Estimates for ideal, clean interfaces

[estimated r2SCAN+rVV10] orthorhombic Ta5B6(111) on rock-salt TbAs(100): work of separation W_sep = 2.2 J/m2
[estimated r2SCAN+rVV10] marcasite-type CuSe2(010) on fcc Cu(111): work of separation W_sep = 1.6 J/m2
[estimated r2SCAN+rVV10] tetragonal TaP(101) on orthorhombic Pt2Ge3(100): work of separation W_sep = 3.4 J/m2
[estimated r2SCAN+rVV10] P4/mmm CoPt(001) on I4/mmm Sr3Ti2O7(001) (remark: this method failed a lab check: work of separation): work of separation W_sep = 0.7 J/m2